Properties predicted by machine learning for real and hypothetical materials (not first-principles results):

- Zr₄RuCu (P4/mmm): ML-r2SCAN meta-GGA mean interband ε″ (800–2500 nm) 43.5
- Ca₃Al₂Si₂Pt₂ (P6₃/mmc): ML-r2SCAN meta-GGA R(550 nm) 47.5 %
- K(110) on top of corundum-type Al₂O₃(011̄2): ML-r2SCAN+rVV10 (remark: this method failed a lab check) work of adhesion (lesser of the work of separation and twice the metal surface energy) 0.256 J/m2
- RhI3 (C2/m), at 300 K: ML-r2SCAN+rVV10 frequency at 50% cumulative lattice thermal conductivity 35.1 cm⁻¹
- Sr₂Co(OH)₆ (P2₁/c): ML-r2SCAN+U modulus of hydrostatic compression 58 GPa
- MgCuMnAl₃ (P6₃mc): ML-r2SCAN meta-GGA magnitude of the spin polarization at the Fermi level 0.3 %
- BaZnCu₄S₈O₃ (P4̄m2): ML-r2SCAN meta-GGA atomization energy per atom 3.76 eV/atom
- TaV₂FeBi₂Pt₂ (P4/mmm): ML-r2SCAN meta-GGA ε2^inter(3 eV) 18.4
- Ni4Zn3Sn (Pmmn): ML-r2SCAN meta-GGA ε2^inter(5 eV) 9.6
- Si₂PoBi₂O₉ (R3m): ML-r2SCAN meta-GGA hole polaron binding energy 257 meV
- KC₄O₂N₂H₃S (C2/m), temperature: 300 K: ML-r2SCAN meta-GGA lattice thermal conductivity at a grain size of 100 nm 0.96 W m⁻¹ K⁻¹
- SrCu₂Bi₂O₄Te₂ (I4/mmm): ML-HSE06 hybrid DFT predicted band gap with SOC 0.02 eV
- KBaBiCl₆ (P312): ML-r2SCAN shifted to the HSE06 gap with spin–orbit coupling real refractive index (589 nm) 1.87
- Zr₂₆Cd₂Pt₇ (P4/nmm): ML-r2SCAN meta-GGA reflectivity at the dip wavelength 51.1 %
- PbHf(PO₄)₂ (C2/m): ML-r2SCAN meta-GGA spin-orbit-corrected cohesive energy E_coh 5.74 eV/atom
- Ba2MnAs2 (Ibam): ML-r2SCAN meta-GGA phonon contribution to the Helmholtz free energy (T = 600 K) -216 meV per atom
- Ba₆Mg₂₇Ga₅Ag₂Ge₆ (P4/mmm): ML-r2SCAN meta-GGA V/N 24.8 Å³/atom
- K₂MnV₂O₇ (P4̄2₁m): ML-r2SCAN+U and HSE06 C66 25.8 GPa
- Ag2TaVO6 (Imm2): ML-r2SCAN shifted to the HSE06 gap threshold energy for direct absorption of 10 per micrometer 3.74 eV
- PbCuF₆ (R3̄m): ML-r2SCAN meta-GGA P(EF) -100 %
- Ti₃InN₂ (P6₃/mmc): ML-r2SCAN meta-GGA negative of the ratio of the real to the imaginary part of the permittivity at 633 nm 0.14
- Te₂V₄Mo₃N₉ (P6̄m2): ML-r2SCAN meta-GGA elastic modulus (E) 198 GPa
- Mg2SiTiN4 (Cc): ML-DFT (PBEsol) V/N 11.3 Å³/atom
- K3Mo2Br9 (P63/m): ML-r2SCAN+U+rVV10 n-type DOS effective mass 3.5 m_0